Estimated by a model fitted to DFT

HfZrO4 (Pc), Be on Zr's site next to Ti on Hf's site, an ordered alloy by ML-DFT-HSE06 => binding energy of the complex (Be$_{\mathrm{Zr}}$ (q = -1) + Ti$_{\mathrm{Hf}}$ (q = 0) -> (Be$_{\mathrm{Zr}}$-Ti$_{\mathrm{Hf}}$) (q = -1), energy released on pairing) 0.28 eV
gallium nitride, O–Ta complex (O$_{\mathrm{N}}$–Ta$_{\mathrm{Ga}}$) by ML-predicted DFT-HSE06 => binding energy of the complex (O$_{\mathrm{N}}$ (q = +1) + Ta$_{\mathrm{Ga}}$ (q = 0) -> (O$_{\mathrm{N}}$-Ta$_{\mathrm{Ga}}$) (q = +1), energy released on pairing) 0.28 eV
rhombohedral yttrium oxyfluoride (R$\bar{3}$m), Pd interstitial migration, rhombohedral, charge state 0 by surrogate DFT-HSE06 => migration barrier 1.35 eV
monoclinic hafnium oxide, B–Ti complex (B$_{\mathrm{Hf}}$–Ti$_{\mathrm{Hf}}$) by ML-predicted DFT-HSE06 => binding energy of the complex (B$_{\mathrm{Hf}}$ (q = +2) + Ti$_{\mathrm{Hf}}$ (q = 0) -> (B$_{\mathrm{Hf}}$-Ti$_{\mathrm{Hf}}$) (q = +2), energy released on pairing) 0.44 eV
gallium arsenide, Cd–Cu complex (Cd$_{\mathrm{Ga}}$–Cu$_{\mathrm{Ga}}$) by surrogate DFT-HSE06 (remark: shallow levels aren't counted) => (1-/2-) CTL above the VBM 0.41 eV
trigonal lanthanum oxide (P$\bar{3}$m1), vacancy-mediated C diffusion on the La sublattice, hexagonal, charge state -2 by surrogate DFT-HSE06 => migration barrier 2.34 eV
fluorite calcium fluoride, In–vacancy complex (In$_{\mathrm{Ca}}$–Vac$_{\mathrm{F}}$) by ML-predicted DFT-HSE06 (remark: shallow levels aren't counted) => (1+/0) CTL above the VBM 6.93 eV
baddeleyite (zirconia), Be–W complex (Be$_{\mathrm{Zr}}$–W$_{\mathrm{Zr}}$) by ML-predicted DFT-HSE06 => binding energy of the complex (Fermi level at the conduction band minimum, energy released on pairing) -0.14 eV
α-quartz silica (P3$_{2}$21), Ag–Be complex (Ag$_{\mathrm{Si}}$–Be$_{\mathrm{i}}$) by surrogate DFT-HSE06 (remark: shallow levels aren't counted) => acceptor ionization energy (0/1-) 3.76 eV
argutite (germanium dioxide), Be–C complex (Be$_{\mathrm{Ge}}$–C$_{\mathrm{Ge}}$) by estimated DFT-HSE06 (remark: shallow levels aren't counted) => (2+/1+) CTL above the VBM 0.03 eV
zinc-blende GaP (F-43m), Be on Ga's site next to interstitial N by estimated DFT-HSE06 => binding energy of the complex (Be$_{\mathrm{Ga}}$ (q = -1) + N$_{\mathrm{i}}$ (q = 0) -> (Be$_{\mathrm{Ga}}$-N$_{\mathrm{i}}$) (q = -1), energy released on pairing) 0.49 eV
zinc-blende ZnS (F-43m), F on S's site next to interstitial Mn by ML-predicted DFT-HSE06 (remark: shallow levels aren't counted) => (2+/1+) CTL above the VBM 1.95 eV